These calculated values have been blurred a little, so none is exact

β-Ga2O3 (C2/m), Ca on Ga's site next to Fe on Ga's site / approximate DFT-HSE06 / E_b (neutral pair from neutral constituents, energy released on pairing): 0.37 eV
zinc-blende AlAs (F-43m), vacancy of Al next to a vacancy of As / approximate DFT-HSE06 (remark: v_Al can rearrange into a lower defect) / E_b (V_Al^{×} + V_As^{•} -> (V_Al-V_As)^{•}, energy released on pairing): 2.26 eV
zinc-blende CdTe (F-43m), Ga on Cd's site next to Ga on Cd's site / approximate DFT-HSE06 / E_b (neutral pair from neutral constituents, energy released on pairing): 0.15 eV
wurtzite aluminum nitride (No. 186), complex of a zinc dopant on an aluminum site and a calcium dopant on an aluminum site / approximate DFT-HSE06 / E_b (Fermi energy at mid-gap, energy released on pairing): -0.19 eV
h-boron nitride, complex of an oxygen dopant on a nitrogen site and a carbon dopant on a boron site / approximate DFT-HSE06 / E_b (C_B^{×} + O_N^{•} -> (C_B-O_N)^{•}, energy released on pairing): -1.01 eV
4H-SiC (P63mc), As on Si's site next to interstitial H / approximate DFT-HSE06 / E_b (Fermi energy at the conduction band edge, energy released on pairing): 0.45 eV
HfO2 (Pca21), Mg on Hf's site next to Ta on Hf's site / approximate DFT-HSE06 (remark: the host may rearrange around Mg_Hf–Ta_Hf(+2); a lower state of Mg_Hf–Ta_Hf(+2) may be missing; the host may rearrange around Mg_Hf(+1)) / E_b (Mg_Hf^{•} + Ta_Hf^{•} -> (Mg_Hf-Ta_Hf)^{••}, energy released on pairing): 0.04 eV
beta-silicon nitride, complex of a nitrogen vacancy and a carbon dopant on a nitrogen site / approximate DFT-HSE06 / E_b (C_N′ + V_N^{×} -> (C_N-V_N)′, energy released on pairing): 0.62 eV
orthorhombic disilicon dinitride oxide (No. 36), complex of an oxygen vacancy and an aluminum dopant on a silicon site / approximate DFT-HSE06 / E_b (neutral pair from neutral constituents, energy released on pairing): 1.78 eV
α-aluminium oxide (No. 167), complex of a zinc dopant on an aluminum site and a carbon dopant on an aluminum site / approximate DFT-HSE06 / E_b (C_Al^{•} + Zn_Al′ -> (C_Al-Zn_Al)^{×}, energy released on pairing): 1.03 eV
quartz (silicon dioxide) (No. 154), complex of a nitrogen dopant on an oxygen site and a carbon dopant on a silicon site / approximate DFT-HSE06 (remark: some electrons of C_Si(-2) may be the host's own; the host may rearrange around C_Si(-2)) / E_b (Fermi energy at the conduction band edge, energy released on pairing): 0.56 eV
cubic indium sesquioxide, complex of a zinc dopant on an indium site and a germanium dopant on an indium site / approximate DFT-HSE06 / E_b (neutral pair from neutral constituents, energy released on pairing): 2.41 eV
zircon-type hafnium orthosilicate, complex of a hafnium vacancy and a phosphorus dopant on a silicon site / approximate DFT-HSE06 (remark: P_Si–v_Hf can rearrange into a lower defect; v_Hf(-4) may not be converged) / E_b (P_Si^{•} + V_Hf′′′′ -> (P_Si-V_Hf)′′′, energy released on pairing): 1.36 eV
wurtzite gallium(III) nitride (No. 186), complex of a silicon dopant on a gallium site and a silicon dopant on a gallium site / approximate DFT-HSE06 / E_b (neutral pair from neutral constituents, energy released on pairing): -0.53 eV
HfZrO4 (Pc), N on O's site next to Ti on Hf's site, an ordered alloy / approximate DFT-HSE06 / E_b (N_O^{•} + Ti_Hf^{×} -> (N_O-Ti_Hf)^{•}, energy released on pairing): 1.03 eV
diamond cubic Si (Fd-3m), Zn on Si's site next to interstitial Li / approximate DFT-HSE06 / E_b (Zn_Si′ + Li_i^{•} -> (Zn_Si-Li_i)^{×}, energy released on pairing): 0.95 eV
monoclinic zirconium oxide, complex of a tantalum dopant on a zirconium site and a lanthanum dopant on a zirconium site / approximate DFT-HSE06 / E_b (neutral pair from neutral constituents, energy released on pairing): 4.18 eV
zinc-blende gallium antimonide (No. 216), antimony–gallium divacancy / approximate DFT-HSE06 (remark: v_Sb can rearrange into a lower defect) / E_b (V_Ga′ + V_Sb^{•} -> (V_Ga-V_Sb)^{×}, energy released on pairing): 1.91 eV
zinc-blende gallium(III) arsenide, complex of an indium dopant on a gallium site and a copper dopant on a gallium site / approximate DFT-HSE06 / E_b (Fermi energy at the conduction band edge, energy released on pairing): -0.13 eV
cassiterite (stannic oxide), complex of a zinc dopant on a tin site and a nitrogen dopant on an oxygen site / approximate DFT-HSE06 / E_b (N_O^{••} + Zn_Sn^{×} -> (N_O-Zn_Sn)^{••}, energy released on pairing): 5.6 eV
zinc-blende SiGe, complex of a phosphorus dopant on a silicon site and a carbon dopant on a silicon site, ordered alloy phase / approximate DFT-HSE06 (remark: C_Si–P_Si(+1) can rearrange into a lower defect; C_Si(0) can rearrange into a lower defect; P_Si(+1) can rearrange into a lower defect) / E_b (Fermi energy at the conduction band edge, energy released on pairing): -0.02 eV
diamond-cubic germanium, complex of interstitial lithium and indium at a substitutional site / approximate DFT-HSE06 / E_b (Fermi energy at the valence band edge, energy released on pairing): 0.35 eV